Machine-learning estimates, not calculations

According to surrogate HSE06, the nearest-neighbour configuration of substitutional Ti on the Al site and Ag on the Al sublattice in corundum (Al2O3) has a pair binding energy (Ag_Al(-1) + Ti_Al(+1) → Ag_Al–Ti_Al(0)) of 0.79 eV.

At the estimated HSE06 level, In on Hf's site next to a vacancy of O in o-HfO2 [Pca21] shows a pair binding energy for a Fermi level at the conduction band's bottom of 0.93 eV.